Output of a DFT surrogate for known or invented materials (not calculations)

Q: What does ML-r2SCAN meta-GGA give for CuSi(BO3)2 in R-3?
A: The E(VB) − E(VB−1) is 0.197 eV.

Task: estimate the ML-r2SCAN meta-GGA result for TlBF₄ in Cmcm, no. 63.
Answer: E(VB) − E(VB−1) 0.042 eV

Q: What does ML-r2SCAN meta-GGA give for La3AgSnS7 in P21/m?
A: The E(VB) − E(VB−1) is 0.016 eV.

Task: estimate the ML-r2SCAN meta-GGA result for K₂Rb₃H₅Se₃S₂O₂₀ in P-1, no. 2.
Answer: E(VB) − E(VB−1) 0.003 eV